These calculated values have been blurred a little, so none is exact

Within approximate DFT-r2SCAN, nitrogen diffusing interstitially in polar orthorhombic hafnium dioxide (triply negative) (remark: r2SCAN's barrier changed by -0.35 eV from the smaller supercell to the larger, so it may not be converged in the cell's size) is found to have a [0 0 1] migration barrier of 1.13 eV. Within approximate DFT-r2SCAN, migration of the Si_Zn–V_Zn pair in ZnSe (zinc(II) selenide) (net charge 0) is found to have a 3D migration barrier of 2.46 eV. Within approximate DFT-r2SCAN, migration of the Cl_O–V_O pair in rutile stannic oxide (singly positive) (remark: The lowest form has the vacancy as far from the guest as the definition allows, so they may repel, and be kept together only by the definition) is found to have a [0 0 1] migration barrier of 3.53 eV. Within approximate DFT-HSE06, interstitial O next to interstitial O in InGaZnO4 (space group P2/m) (an ordered alloy) (remark: O_i–O_i(-4) may not be converged; at or just beyond a band edge in HSE06) is found to have a trap level Et − Ev (−2/−4) of 2.96 eV. Within approximate DFT-HSE06, nitrogen replacing oxygen paired with sodium replacing zinc in ZnO (zinc(II) oxide) (remark: a level of Na_Zn may be missing) is found to have an E_bind (positive if bound) for neutral pair from neutral constituents of 1.22 eV. A vacancy of O next to a vacancy of Si in α-quartz SiO2 (space group P3221) was studied in approximate DFT-HSE06, where its trap level Et − Ev (0/−1) equals 4.16 eV. Re on Mo's site next to interstitial H in 2H-MoS2 (space group P63/mmc) was studied in approximate DFT-HSE06 (remark: the donor level of Re_Mo is probably too deep), where its E_bind (positive if bound) for neutral pair from neutral constituents equals 0.59 eV. Within approximate DFT-HSE06, germanium replacing silicon paired with a silicon-on-carbon antisite defect in 4H-silicon carbide (space group P63mc) (remark: Ge_Si–Si_C(0) can rearrange into a lower defect) is found to have an E_bind (positive if bound) for neutral pair from neutral constituents of -0.05 eV. Within approximate DFT-HSE06, a selenium substitutional paired with interstitial chlorine in Si (silicon) is found to have an E_bind (positive if bound) for neutral pair from neutral constituents of 2.29 eV. Yttrium replacing tin paired with the oxygen vacancy in α-stannous oxide (space group P4/nmm) was studied in approximate DFT-HSE06 (remark: Y_Sn–v_O(+1) has rearranged away from the named sites), where its E_bind (positive if bound) for Y_Sn[+1] + V_O[0] → (Y_Sn-V_O)[+1] equals 0.27 eV. Carbon replacing aluminum paired with yttrium replacing aluminum in corundum (aluminium oxide) was studied in approximate DFT-HSE06 (remark: C_Al–Y_Al(-4) has rearranged away from the named sites; the host may rearrange around C_Al–Y_Al(-4); the host may rearrange around C_Al(-3)), where its E_bind (positive if bound) for C_Al[−3] + Y_Al[0] + e⁻ → (C_Al-Y_Al)[−4] equals 2.45 eV. Silicon replacing scandium paired with the scandium vacancy in cubic scandium(III) oxide was studied in approximate DFT-HSE06 (remark: the host may rearrange around Si_Sc–v_Sc(+1)), where its E_bind (positive if bound) for Si_Sc[+1] + V_Sc[0] → (Si_Sc-V_Sc)[+1] equals 0.81 eV. Indium replacing gallium paired with sulfur replacing oxygen in β-gallia was studied in approximate DFT-HSE06 (remark: In_Ga–S_O(+4) may not be converged; S_O(+4) may not be converged; the host may rearrange around S_O(+4)), where its E_bind (positive if bound) for Fermi level at the host's own trapped hole's level equals -0.51 eV. Within approximate DFT-HSE06, a nitrogen self-interstitial paired with a nitrogen self-interstitial in AlN (aluminum nitride) is found to have a trap depth Ec − Et (−1/−2) of 2.22 eV. Within approximate DFT-HSE06, nitrogen replacing oxygen paired with interstitial hydrogen in rhombohedral lanthanum aluminum oxide is found to have an E_bind (positive if bound) for p-type limit, EF = Ev of -0.77 eV. Aluminum replacing indium paired with nitrogen replacing oxygen in bixbyite indium sesquioxide (space group Ia-3) was studied in approximate DFT-HSE06 (remark: the host may rearrange around Al_In–N_O(+3)), where its E_bind (positive if bound) for Al_In[0] + N_O[+3] → (Al_In-N_O)[+3] equals 0.92 eV. Within approximate DFT-HSE06, Ti migration by the interstitial mechanism in GaAs (space group F-43m) (zinc-blende, charge +2, unpaired electrons: 2) is found to have a 3D migration barrier of 1.11 eV. The oxygen vacancy paired with interstitial hydrogen in zircon-type ZrSiO4 was studied in approximate DFT-HSE06, where its trap level Et − Ev (−1/−2) equals 5.78 eV. Within approximate DFT-HSE06, manganese replacing gallium paired with interstitial beryllium in GaN (gallium(III) nitride) is found to have an E_bind (positive if bound) for Mn_Ga[−1] + Be_i[+2] → (Mn_Ga-Be_i)[+1] of 1.43 eV. Within approximate DFT-HSE06, the nitrogen-vacancy (NV) center in cubic diamond (carbon) is found to have a trap level Et − Ev (+1/0) of 1.03 eV. C on O's site next to Ga on Hf's site in HfZrO4 (space group Pc) (an ordered alloy) was studied in approximate DFT-HSE06, where its E_bind (positive if bound) for neutral pair from neutral constituents equals 3.98 eV. Within approximate DFT-r2SCAN, platinum diffusing interstitially in hexagonal lanthanum(III) oxide (doubly positive) is found to have a migration energy in the (0 0 1) plane of 2.06 eV. F migration by the interstitial mechanism in GeO2 (space group P42/mnm) (rutile, charge +1) was studied in approximate DFT-HSE06, where its [1 -1 0] migration barrier equals 1.67 eV. Within approximate DFT-HSE06, barium replacing zirconium in baddeleyite (zirconium oxide) (remark: the host may rearrange around Ba_Zr(+2); the host may rearrange around Ba_Zr(+1); a lower state of Ba_Zr(+1) may be missing; a lower state of Ba_Zr(+2) may be missing) is found to have a trap level Et − Ev (+2/+1) of 0.66 eV.